1. Sb₃S₄Cl (P2/c, no. 13), absolute temperature 300 K: ML-r2SCAN frequency at 90% cumulative lattice thermal conductivity 130 cm-1
2. NdAgW₂O₈ (C2/m, no. 12), absolute temperature 300 K: ML-r2SCAN frequency at 90% cumulative lattice thermal conductivity 366 cm-1
3. Be₂GeTe₃S₂ (I4₁/a, no. 88), absolute temperature 300 K: ML-r²SCAN+rVV10 frequency at 90% cumulative lattice thermal conductivity 95 cm-1
4. BaAg₂SnTe₂S₂ (C2, no. 5), absolute temperature 300 K: ML-r²SCAN+rVV10 frequency at 90% cumulative lattice thermal conductivity 76 cm-1
5. Mg5Mn15Pb6S26 (P21/m), at 300 K: ML-r2SCAN frequency at 90% cumulative lattice thermal conductivity 169 cm-1
6. RhSbS (P213), at 300 K: ML-r2SCAN frequency at 90% cumulative lattice thermal conductivity 118 cm-1
7. CuFeSc₂O₆ (Amm2, no. 38), absolute temperature 300 K: ML-r²SCAN+U frequency at 90% cumulative lattice thermal conductivity 236 cm-1
8. Na2MgBr4 (Pnma), at 300 K: ML-r2SCAN frequency at 90% cumulative lattice thermal conductivity 72 cm-1